Estimates, from a fitted model

For each compound: ML-estimated volume per atom [Å³ per atom]; ML-estimated heat of formation [eV/atom]
Ru₅NiN₁₇O₁₆: 15.57, -0.19
RbO₂H₃: 11.68, -1.31
CaH₉Se₂O₄Cl₂: 13.20, -1.09
FeMn₂S₃: 18.95, -0.84
WO (tungsten(II) oxide): 11.25, -1.13
Rb2Ta3Cl9: 25.8, -1.67
MgF (magnesium monofluoride): 12.40, -2.74
H3C4Cl2O2F: 13.13, -0.48
CaO₉Sr₃Ta₂: 13.98, -3.35
Sc₂.₇Mn₀.₃Co₂Ge₃: 16.23, -0.73
Ta0.17Nb0.83C: 10.98, -0.73
Nb₄Cs₆S₂₅: 28.1, -0.93
H₁₀C₁₈S₂Br₂O₂: 11.87, -0.03
CaRh₁.₂Au₁.₈: 18.54, -0.42
Sn₂Cu₃O₂: 15.42, -0.67
SnSe₀.₅₅S₁.₄₅ (P3̄m1): 23.6, -0.51
GaNa₃B₂O₆ (P1̄): 11.34, -2.42
RbLaInSe3: 32.5, -1.52
InLi₂Ge₄O₁₀F: 12.03, -2.12
Tb2PbAg2: 23.9, -0.51
Ga2C4Se5I2Cl14: 28.4, -0.46
V₄AlSe₈: 19.73, -0.92
anti-bixbyite cadmium nitride: 15.51, 0.26
Li3MoBr6 (P-31c): 24.9, -1.40
RbGdMo₂O₈: 16.10, -2.52
Pt₂InTb: 20.0, -0.92
KInF₄ (potassium tetrafluoroindate): 15.87, -2.90
Tl₄SiC₆O₂₀: 13.23, -1.35
BaMo₂As₃O₁₂: 14.82, -1.92
NaGaH8N2F6: 8.50, -1.61
NbO₆C₂SeCl₅: 20.1, -1.21
TlBe₃Rb₂: 28.7, 0.15